Approximate values from a learned model for materials that may not exist

[ML-r²SCAN+rVV10 with HSE06 band edges] orthorhombic Al2TiO5 (010) deposited on tetragonal MgH2 (110): VBO (Al2TiO5 − MgH2) = -1.45 eV